These notes report only estimates from a machine-learned model of what the named methods would give, not calculations or measurements. Some random noise has been added.

Surrogate r2SCAN puts the interface segregation energy (referenced to the dopant inside the semiconductor, negative if the best interface site attracts it) for the P-on-Si substitution at the interface that Si(110) forms with TiN (rock salt) (remark: an idealized interface) at -1.14 eV.
Modelling one Ti atom in an interstitial position at the buried interface of TaPd3 (relaxed from COD 1523443)-covered Ge(001) (remark: an idealized interface) with surrogate r2SCAN, one finds that the interfacial segregation energy (energy at the preferred interface site, taking the semiconductor interior as zero) is -2.1 eV.
If you need the interfacial segregation energy (energy at the preferred interface site, taking the semiconductor interior as zero) for an extra Cr atom between lattice sites at the interface of SiGe(110) with an overlayer of Cd (remark: an idealized interface), surrogate r2SCAN gives about -0.7 eV.
The surrogate r2SCAN interface segregation energy for substitutional S located at the Si(111)/Ca2N boundary (remark: an idealized interface) is -2.93 eV.
Using surrogate r2SCAN, we find that the interface segregation energy (referenced to the dopant inside the semiconductor, negative if the best interface site attracts it) for Al at a site normally held by Si in the interfacial region of ScB12/Si(001) (remark: an idealized interface) is -1.49 eV.
Checked the surrogate r2SCAN bulk-to-interface transfer energy (dopant energy at the best interface site minus that in the semiconductor) for Mn at an interstitial site at the buried interface of V2B3-covered Si(001) (remark: an idealized interface) and got -2.8 eV.
The segregation energy (dopant energy at the best interface site minus that inside the semiconductor) that surrogate r2SCAN assigns to a single W interstitial at the junction of Mg and Si(110) (remark: an idealized interface) is -1.7 eV.
The surrogate r2SCAN number for the segregation energy per atom (most stable interface position minus a position inside the semiconductor) of one Pd atom in an interstitial position at the boundary between SiGe(001) and a film of amorphous La0.6Sc0.4O1.5 (remark: an idealized interface; a learned potential made the glass) is -0.1 eV.
